formula	space group	system	functional	remark	result
KLaS₂	P6₃/mmc	-	ML-r²SCAN	-	estimated band gap 3.0 eV
Hf₂NiRu	P4/mmm	-	ML-r²SCAN	-	plasma frequency 4.3 eV
Zn₀.₂₅Cd₀.₅Mg₀.₂₅Te/In₀.₁₂₅Al₀.₈₁₂₅Ga₀.₀₆₂₅Sb heterojunction (substrate: Hg₀.₁₂₅Cd₀.₈₇₅Te(001))	-	-	ML-HSE06 + spin-orbit coupling	this method failed a lab check	electron barrier from the first layer into the second 0.1 eV
Ag4MnGe2S7	Cc	(100) surface	ML-r²SCAN	-	ionization energy 5.7 eV
YMg₃Al₁₂Zn₁₃	P4̄n2	-	ML-r²SCAN	-	estimated band gap 0.0 eV
amorphous Mo89B11 oxide	-	-	ML-r²SCAN+rVV10	a learned potential made the glass	formation energy -2.2 eV/atom
SrB(311) surface	Fm3̄m	-	ML-r²SCAN	-	work function 2.5 eV
Ir(111) on B-ended YB2(0001) (aluminium diboride structure)	-	-	ML-r²SCAN+rVV10	this method failed a lab check	work of separation 5.3 J/m²
BaMgCr2O8	P-3m1	-	ML-r²SCAN	-	mean electron mass 5 m_e
Sr₃SiSnSe₆	Pc	-	ML-r²SCAN	-	electronic permittivity by r2SCAN 6.2
Mg(CH₂N₅)₂·4H₂O	P1̄	-	ML-r²SCAN+rVV10	-	shear modulus 12 GPa
MnSi on top of β-Ga₂O₃(100)	-	-	ML-r²SCAN with HSE06 band edges	this method failed a lab check	electron barrier 0.2 eV
SrCr₂Si₂C(111) surface	P4/mmm	-	ML-r²SCAN	-	work function 3.7 eV
a-La₁₈.₁Al₁₇.₂In₈.₈O₃₅.₈N₂₀.₁	-	-	ML-r²SCAN+rVV10	a learned potential made the glass	density 5.4 g/cm³
amorphous Cr82Ta14Zr4 oxide	-	-	ML-r²SCAN+rVV10	a learned potential made the glass	Young's modulus 49 GPa
CeRe₂	P6̄m2	-	ML-r²SCAN	-	bulk modulus 194 GPa
Fe(110) coating on PbO(001)	-	-	ML-r²SCAN+rVV10 with HSE06 band edges	-	electron barrier 0.6 eV
Ti4TaC3N2	Fmm2	-	ML-r²SCAN	-	shear modulus 216 GPa
In0.875Al0.125As/AlSb on InAs(001)	-	-	ML-HSE06 + spin-orbit coupling	this method failed a lab check	electron barrier from the first layer into the second 1.2 eV
(B,Ho)O_x-inserted amorphous SiO₂/HfO₂ (inserted cations: 50% B, 50% Ho)	-	-	ML-r²SCAN	a learned potential made the glass; this method failed a lab check; the HfO2 is largely crystalline	threshold shift -0.24 V
Ir on top of AlSb(110)	-	-	ML-r²SCAN with HSE06 band edges	this method failed a lab check	electron barrier 1.0 eV
Pm3̄m YbIn(110)/P4̄m2 CdZnTe₂(100) [zincblende (110)] junction	-	-	ML-r²SCAN+rVV10	this method failed a lab check	work of separation 1.2 J/m²
Zr₃ScZn₆Pd₂	R3m	-	ML-r²SCAN	-	shear modulus 52 GPa
Fddd TiGe₂(111)/P4/nmm SmRuOS(102) junction	-	-	ML-r²SCAN+rVV10	this method failed a lab check	work of separation 1.4 J/m²